Estimates, from a fitted model

# ML-estimated average atomic volume [Å³ per atom]; ML-estimated formation enthalpy [eV/atom]; ML-estimated thermal conductivity [W m⁻¹ K⁻¹]; ML-estimated Debye temperature [K]; ML-estimated bulk modulus K [GPa]
SmRe2CuO8 (Pbca, #61) | 14.69, -2.05, 1.9, 297, 68
Ca2B5BrSe9 | 21.7, -0.74, 1.7, 227, 35.8
CrH6IAsO5F | 12.44, -1.24, 1.3, 274, 23.3
NaSrP | 25.5, -0.97, 2.5, 332, 41.7
FZnBI2O11 | 14.78, -0.72, 1.7, 256, 27.8
CaZnP2O7 | 11.61, -2.71, 2.0, 487, 79
SrP2H2O7 | 11.98, -2.43, 1.4, 406, 44.9
Y6FeTe2 | 26.6, -0.76, 1.5, 233, 59
CsI2 (Pnna, #52) | 49.6, -1.21, 0.55, 97.1, 9.3
ZnIn1.9Ga0.1Se4 | 26.6, -0.72, 2.6, 214, 39.1
Y2ScCoO6 | 11.57, -3.28, 2.9, 534, 179
K4Nb8SiP4S34 | 24.0, -0.88, 1.3, 228, 21.9
MnTa2F12 | 14.60, -3.26, 1.3, 211, 20.5
K4As21I | 28.9, -0.24, 0.9, 175, 17.8
Ca13Si10H12Br10O34 | 14.26, -2.67, 1.9, 400, 57
EuRbTe2 | 38.5, -1.53, 1.3, 144, 25.2